Approximate values: calculated results with some random noise added.

For beryllium substituted for aluminum or gallium at the interface between AlAs and the GaAs(001) substrate (2D concentration of 1.56×10¹⁴ atoms per cm²), approximate HSE gives the impurity transfer energy from bulk GaAs to bulk AlAs as about 0.5 eV.
Within approximate r2SCAN (VASP, relaxed), the Φ$_{Bn}$ shift for a-Ti$_{0.33}$(Si,Ge)0.67/Si$_{0.5}$Ge$_{0.5}$ contact sample no. 2 with B_Ge at film site no. 9 (7 Ti + 1 Si coordination) comes to about 0.1 eV.
Within the approximate HSE approximation, the E$_{bind}$ (positive if bound) for $\mathrm{Te_{As}}$ (q = +1) + $\mathrm{H_{i}}$ (q = +1) + 2 e⁻ → ($\mathrm{Te_{As}}$-$\mathrm{H_{i}}$) (q = 0) for Te on As's site next to interstitial H in CuAu-I ordered InGaAs2 (P-4m2, an ordered alloy) (remark: the host may rearrange around Te_As–H_i(0)) takes the value 0.25 eV.
Estimated metastable (+5/+4) CTL below the CBM for Al on Hf's site next to C on O's site in HfZrO4 (Pc, an ordered alloy) (remark: the host may rearrange around Al_Hf–C_O(+5); Al_Hf–C_O(+5) may not be converged) (approximate HSE): 2.1 eV.
